Surrogate-model predictions

C (Fd3̄m), Mnᵢ-As_C by ML-HSE06 (remark: shallow levels aren't counted) => transition level above valence band (+3/+2) 0.86 eV